Values estimated by a neural network for known or invented materials (not calculations)

At the ML-r2SCAN+rVV10 level, BaIr4Se8 (C2/m) (temperature: 300) shows a r2SCAN-BTE orientationally averaged lattice thermal conductivity at 300 K in the isotopically pure limit of 5.0 W/m·K.

According to ML-r²SCAN, BiSc2S4 (P4/nnc) has a r2SCAN-BTE orientationally averaged lattice thermal conductivity at 300 K in the isotopically pure limit of 3.5 W/m·K.

At the ML-r²SCAN level, AgAlCr4S8 (F-43m) (evaluated at temperature T = 300 K) shows a lattice contribution to thermal conductivity in the isotopically pure limit of 8.7 W/m·K.

According to ML-r2SCAN+rVV10, Cs6AlZnGaS10 (P-1) has a r2SCAN-BTE orientationally averaged lattice thermal conductivity at 300 K in the isotopically pure limit of 0.43 W/m·K.

According to ML-r2SCAN+U, Y(VO)2(PO4)2 (Fdd2) (at 300 K) has a lattice contribution to thermal conductivity in the isotopically pure limit of 3.8 W/m·K.

According to ML-r²SCAN, ordered SiTe0.5S1.5 (C2) (evaluated at temperature T = 300 K) has a lattice contribution to thermal conductivity in the isotopically pure limit of 7.3 W/m·K.

According to ML-r2SCAN+rVV10, Sr12GeBi6Te4As4 (I-4) (temperature: 300) has a r2SCAN-BTE orientationally averaged lattice thermal conductivity at 300 K in the isotopically pure limit of 1.02 W/m·K.

At the ML-r2SCAN+U level, RaFe(SO4)2 (P-1) (evaluated at temperature T = 300 K) shows a lattice contribution to thermal conductivity in the isotopically pure limit of 1.44 W/m·K.

At the ML-r2SCAN+rVV10 level, ordered Ba1.8Ca1.2Sb0.8As1.2 (P-43m) shows a r2SCAN-BTE orientationally averaged lattice thermal conductivity at 300 K in the isotopically pure limit of 0.99 W/m·K.

At the ML-r²SCAN level, Ca2ScAlS5 (Cmc21) (evaluated at temperature T = 300 K) shows a lattice contribution to thermal conductivity in the isotopically pure limit of 2.06 W/m·K.

At the ML-r2SCAN+U level, CaV2O(CrO4)2 (Pnma) (evaluated at temperature T = 300 K) shows a lattice contribution to thermal conductivity in the isotopically pure limit of 4.2 W/m·K.

At the ML-r²SCAN level, TlGaSeS (I212121) shows a r2SCAN-BTE orientationally averaged lattice thermal conductivity at 300 K in the isotopically pure limit of 0.55 W/m·K.

At the ML-r2SCAN+rVV10 level, GePb4Se5 (R-3m) shows a r2SCAN-BTE orientationally averaged lattice thermal conductivity at 300 K in the isotopically pure limit of 0.97 W/m·K.

According to ML-r²SCAN, BaBe2Sb2 (R3) has a r2SCAN-BTE orientationally averaged lattice thermal conductivity at 300 K in the isotopically pure limit of 6.0 W/m·K.

At the ML-r²SCAN level, pyrochlore praseodymium ruthenate (evaluated at temperature T = 300 K) shows a lattice contribution to thermal conductivity in the isotopically pure limit of 5.2 W/m·K.

According to ML-r2SCAN+rVV10, Zr2Mn4Rh6Se17 (Pnma) has a r2SCAN-BTE orientationally averaged lattice thermal conductivity at 300 K in the isotopically pure limit of 2.42 W/m·K.

At the ML-r²SCAN level, CaLa2Te4 (I-42d) (evaluated at temperature T = 300 K) shows a lattice contribution to thermal conductivity in the isotopically pure limit of 0.93 W/m·K.

At the ML-r2SCAN+rVV10 level, MgCd2P2 (P42/nmc) (temperature: 300) shows a r2SCAN-BTE orientationally averaged lattice thermal conductivity at 300 K in the isotopically pure limit of 1.16 W/m·K.

According to ML-r²SCAN, La3CuO6 (P2/m) (evaluated at temperature T = 300 K) has a lattice contribution to thermal conductivity in the isotopically pure limit of 5.2 W/m·K.

At the ML-r²SCAN level, TlSb2Se4 (P-1) shows a r2SCAN-BTE orientationally averaged lattice thermal conductivity at 300 K in the isotopically pure limit of 0.45 W/m·K.

According to ML-r2SCAN+rVV10, Be3Zn6Se5S4 (Fdd2) has a r2SCAN-BTE orientationally averaged lattice thermal conductivity at 300 K in the isotopically pure limit of 12.2 W/m·K.

According to ML-r²SCAN, layered perovskite Li2SrTa2O7 (Cmcm) (evaluated at temperature T = 300 K) has a lattice contribution to thermal conductivity in the isotopically pure limit of 4.2 W/m·K.

At the ML-r²SCAN level, trihafnium tetranitride (R-3m) (evaluated at temperature T = 300 K) shows a lattice contribution to thermal conductivity in the isotopically pure limit of 5.1 W/m·K.

At the ML-r²SCAN level, Cs2CaV4O12 (P4/nbm) (evaluated at temperature T = 300 K) shows a lattice contribution to thermal conductivity in the isotopically pure limit of 1.08 W/m·K.

At the ML-r²SCAN level, Sc3Ga5Po6Se10 (P1) shows a r2SCAN-BTE orientationally averaged lattice thermal conductivity at 300 K in the isotopically pure limit of 1.66 W/m·K.

At the ML-r2SCAN+rVV10 level, Rb2SnSb2 (Ibam) shows a r2SCAN-BTE orientationally averaged lattice thermal conductivity at 300 K in the isotopically pure limit of 0.70 W/m·K.

According to ML-r2SCAN+rVV10, GeNF (Pmn21) (evaluated at temperature T = 300 K) has a lattice contribution to thermal conductivity in the isotopically pure limit of 27.3 W/m·K.

At the ML-r²SCAN level, BaBe2In2PdO8 (R-3) (evaluated at temperature T = 300 K) shows a lattice contribution to thermal conductivity in the isotopically pure limit of 5.5 W/m·K.

At the ML-r²SCAN level, GdYH2O2 (Pmc21) (evaluated at temperature T = 300 K) shows a lattice contribution to thermal conductivity in the isotopically pure limit of 15.7 W/m·K.

According to ML-r2SCAN+rVV10, Na3TaSe4 (I-43m) (at 300 K) has a lattice contribution to thermal conductivity in the isotopically pure limit of 0.57 W/m·K.

According to ML-r2SCAN+U, RaMn2O4 (I41/amd) (at 300 K) has a lattice contribution to thermal conductivity in the isotopically pure limit of 6.4 W/m·K.

At the ML-r²SCAN level, CaLaCuSeS2 (Cmcm) (at 300 K) shows a lattice contribution to thermal conductivity in the isotopically pure limit of 1.86 W/m·K.